Neural-network predictions for materials that may not exist.

cubic BaMgIrH4 (space group P213, no. 198) / ML-HSE06 hybrid DFT / refractive index n 2.4
wurtzite-derived Zn3MoN4 / ML-HSE06 hybrid DFT / refractive index n 2.5
monoclinic ScMo2O7F (space group P2/c, no. 13) / ML-r2SCAN meta-GGA / refractive index n 2.1
rhombohedral SnTa(PO4)3 (space group R3c, no. 161) / ML-HSE06 hybrid DFT / refractive index n 1.65
orthorhombic phosphorus(V) oxide (space group P212121, no. 19) / ML-r2SCAN meta-GGA / refractive index n 1.60
tetragonal GdBi2O4Cl (space group P4/mmm, no. 123) / ML-r2SCAN and HSE06 / refractive index n 2.2
monoclinic SrInFeZrO6 (space group Pc, no. 7) / ML-HSE06, on the structure from r2SCAN+U, of the electrons alone, at long wavelengths / refractive index n 2.1
monoclinic K4GdNp3O12 (space group C2/m, no. 12) / ML-HSE06, on the structure from r2SCAN+U, of the electrons alone, at long wavelengths / refractive index n 2.0
monoclinic Ge3Sc2S6 (space group C2/m, no. 12) / ML-r2SCAN, of the electrons alone, at long wavelengths / refractive index n 3.2
monoclinic Tl2HfO3 (space group P21/m, no. 11) / ML-HSE06 hybrid DFT / refractive index n 2.4
Pb25Mg7Se8S24 (space group R3m) / ML-r2SCAN, of the electrons alone, at long wavelengths / refractive index n 3.3
monoclinic SrScFeSnO6 (space group Pc, no. 7) / ML-HSE06 hybrid DFT / refractive index n 2.1
monoclinic CuCaMo2O8 (space group C2/m, no. 12) / ML-HSE06 hybrid DFT / refractive index n 1.9
triclinic (N2H5)2(C2N8) (space group P-1, no. 2) / ML-r2SCAN+rVV10 and PBEsol / refractive index n 1.7
orthorhombic SrZr2O5 (space group Pnma, no. 62) / ML-r2SCANh, of the electrons alone, at long wavelengths / refractive index n 1.9
triclinic Ca10V3Sb2Br5O20 (space group P-1, no. 2) / ML-HSE06 hybrid DFT / refractive index n 1.9
rhombohedral Sr2HfTi2O8 (space group R-3m, no. 166) / ML-r2SCAN, of the electrons alone, at long wavelengths / refractive index n 2.0
monoclinic K3NaLi2Cr3O12 (space group P21/c, no. 14) / ML-r2SCAN meta-GGA / refractive index n 1.66
orthorhombic Sc2SnSe4 (space group Pnma, no. 62) / ML-r2SCAN meta-GGA / refractive index n 3.2
monoclinic lutetium molybdate (space group C2/c, no. 15) / ML-HSE06 hybrid DFT / refractive index n 2.0
monoclinic HfSn(TaO4)2 (space group C2/m, no. 12) / ML-HSE06 hybrid DFT / refractive index n 2.2
trigonal C6H15BrN3NaO3 (space group P31c, no. 159) / ML-HSE06 hybrid DFT / refractive index n 1.58
Al2TeS2 (space group P21/m) / ML-r2SCAN, of the electrons alone, at long wavelengths / refractive index n 2.3
monoclinic Mg7C8O22(O2) (space group C2/m, no. 12) / ML-r2SCAN, of the electrons alone, at long wavelengths / refractive index n 1.61
LaRuF6 (space group Fm-3m) / ML-HSE06 hybrid DFT / refractive index n 1.46
monoclinic LuTiNO6 (space group Pc, no. 7) / ML-HSE06, of the electrons alone, at long wavelengths / refractive index n 1.9
tetragonal potassium metaperiodate (space group I41/a, no. 88) / ML-r2SCAN meta-GGA / refractive index n 1.63
K2Ca2(SO4)3 (space group P213) / ML-HSE06 hybrid DFT / refractive index n 1.50
tetragonal SrMg30ZnO32 (space group P4/mmm, no. 123) / ML-HSE06, of the electrons alone, at long wavelengths / refractive index n 1.7
hexagonal Mg6AlN5 (space group P63/mcm, no. 193) / ML-r2SCAN meta-GGA / refractive index n 2.1
K12SbAs3O4 (space group P1) / ML-r2SCAN and r2SCAN+rVV10 / refractive index n 2.1
monoclinic RbCaPO4 (space group P21/m, no. 11) / ML-HSE06 hybrid DFT / refractive index n 1.56